AlGaN2(110) [Pmc21] [wurtzite (10-10)]/Cu2ZnSiS4(010) [Pmn21] stack by ML-r2SCAN+rVV10 (remark: this method failed a lab check) → work of separation per unit area 0.94 J m-2
BaNdGaO4 [I4mm], O vacancy by ML-DD-RSH-CAM (remark: further charges may be stable; 4f levels left out) → ε(+1/0) − Ev 4.31 eV